Values estimated by a neural network for known or invented materials (not first-principles results):

Calculations on a neutral Ga vacancy (V_Ga) in Nb2Ga6Fe15Si3W4 (P4/mbm) (at the Ga-rich extreme) with ML-DFT-r2SCAN yield a formation energy of 1.88 eV.
With ML-DFT-r2SCAN, we obtain for a neutral O vacancy in CaPbGeO4 (P212121) (O-rich) a formation energy of 3.68 eV.
With ML-r²SCAN+U, we obtain for a neutral O vacancy (V_O) in CdAl10O16 (R3m) (at the O-rich extreme) a formation energy of 5.01 eV.
Calculations on a neutral Te vacancy (V_Te) in Na4HgTe2 (P4/mmm) (at the Te-rich extreme) with ML-DFT-r2SCAN yield a formation energy of 3.32 eV.
Calculations on a neutral Se vacancy (V_Se) in TiSe2 (titanium diselenide) (R3m) (at the Se-rich extreme) with ML-r²SCAN+rVV10 yield a formation energy of 2.15 eV.
Calculations on a neutral Se vacancy (V_Se) in KInSe2 (I4/mcm) (at the Se-rich extreme) with ML-DFT-HSE06 yield a formation energy of 2.63 eV.
Calculations on a neutral Si vacancy (V_Si) in Er3Fe3Si4Ge2 (Cmcm) (at the Si-rich extreme) with ML-DFT-r2SCAN yield a formation energy of 1.89 eV.
With ML-DFT-r2SCAN, we obtain for a neutral Sr vacancy (V_Sr) in SrMg2Ag (Cmcm) (at the Sr-rich extreme) a formation energy of 2.03 eV.
With ML-DFT-r2SCAN, we obtain for a neutral Zr vacancy (V_Zr) in BaSrZr2W2O12 (C2/m) (at the Zr-rich extreme) a formation energy of 14.94 eV.
Calculations on a neutral Y vacancy (V_Y) in Y4Se3O3 (P2_1/m) (at the Y-rich extreme) with ML-r²SCAN+rVV10 yield a formation energy of 9.82 eV.
Calculations on a neutral Cu vacancy (V_Cu) in LuCu2In (Fm-3m) (at the Cu-rich extreme) with ML-DFT-r2SCAN yield a formation energy of 0.23 eV.
With ML-DFT-r2SCAN, we obtain for a neutral N vacancy (V_N) in Ga7BN4O6 (Cmcm) (at the N-rich extreme) a formation energy of 3.54 eV.
Calculations on a neutral Se vacancy (V_Se) in Sn3Se3S (Cmcm) (at the Se-rich extreme) with ML-DFT-r2SCAN yield a formation energy of 1.13 eV.
With ML-DFT-r2SCAN, we obtain for a neutral O vacancy (V_O) in Ba5Nb5O17 (Pnnm) (at the O-rich extreme) a formation energy of 5.67 eV.
With ML-DFT-r2SCAN, we obtain for a neutral O vacancy (V_O) in SrTa2O6 (strontium metatantalate) (Pbcn) (at the O-rich extreme) a formation energy of 6.30 eV.
Calculations on a neutral O vacancy (V_O) in CoSbAsO6 (P-31c) (at the O-rich extreme) with ML-r²SCANh yield a formation energy of 3.70 eV.
Calculations on a neutral Se vacancy (Vac_Se) in Ca2V2Se7 (P-1) (at the Se-rich extreme) with ML-DFT-r2SCAN yield a formation energy of 1.00 eV.
With ML-DFT-r2SCAN, we obtain for a neutral O vacancy (V_O) in Sr7Sb8O24 (Pm-3m) (at the O-rich extreme) a formation energy of 2.58 eV.
Calculations on a neutral Ca vacancy (V_Ca) in Ca5Pu3SN8 (R-3m) (at the Ca-rich extreme) with ML-DFT-r2SCAN yield a formation energy of 4.63 eV.
Calculations on a neutral In vacancy in SrIn (Cmcm) (In-rich) with ML-DFT-r2SCAN yield a formation energy of 1.56 eV.
With ML-DFT-r2SCAN, we obtain for a neutral Pt vacancy (V_Pt) in Ca2Pt2B (Immm) (at the Pt-rich extreme) a formation energy of 2.78 eV.
Calculations on a neutral In vacancy (V_In) in Pt3In2 (Pmma) (at the In-rich extreme) with ML-DFT-r2SCAN yield a formation energy of 2.38 eV.
With ML-r²SCAN+U, we obtain for a neutral O vacancy (V_O) in Ca8Co5Ge7O28 (P1) (at the O-rich extreme) a formation energy of 2.70 eV.
With ML-HSE06+D3, we obtain for a neutral S vacancy (V_S) in Hg2Bi2S5 (Pnma) (at the S-rich extreme) a formation energy of 1.30 eV.
Calculations on a neutral O vacancy (V_O) in Rb2Ba2UO6 (C2/m) (at the O-rich extreme) with ML-DFT-r2SCAN yield a formation energy of 4.91 eV.
With ML-DFT-r2SCAN, we obtain for a neutral Al vacancy (V_Al) in ZnInAlF6 (Imma) (at the Al-rich extreme) a formation energy of 11.44 eV.
With ML-DFT-r2SCAN, we obtain for a neutral Y vacancy (V_Y) in YPdAl4 (Cmcm) (at the Y-rich extreme) a formation energy of 3.18 eV.
Calculations on a neutral N vacancy (V_N) in Zn2GaAsN4 (I-42m) (at the N-rich extreme) with ML-DFT-r2SCAN yield a formation energy of 2.13 eV.
Calculations on a neutral O vacancy in LiGd3CuO5 (Cm) (O-rich) with ML-r²SCAN+U yield a formation energy of 5.98 eV.
With ML-DFT-r2SCAN, we obtain for a neutral Cu vacancy (V_Cu) in BaSrCu2S3 (P2_1/m) (at the Cu-rich extreme) a formation energy of 0.07 eV.
Calculations on a neutral Ag vacancy (V_Ag) in AgNbO(TeO3)2 (Cmcm) (at the Ag-rich extreme) with ML-r²SCAN+rVV10 yield a formation energy of 1.04 eV.
Calculations on a neutral O vacancy (V_O) in GeAs2O5 (Pbcn) (at the O-rich extreme) with ML-DFT-r2SCAN yield a formation energy of 3.22 eV.